Estimated by a model fitted to DFT

α-Al2O3, substitutional Si on the Al site directly beside interstitial Cr | estimated HSE06 (remark: shallow levels aren't counted) | location of ε(-2/-3) above the valence band edge 7.76 eV
β-Si3N4, indium on the silicon site next to substitutional zirconium on the silicon sublattice | ML-estimated HSE06 (remark: shallow levels aren't counted) | transition level for -1/-2 relative to the VBM 4.94 eV
cubic BN, O interstitial beside a Cu_i interstitial | ML-HSE06 (remark: shallow levels aren't counted) | energy of the +1/-1 transition above the valence band top 3.47 eV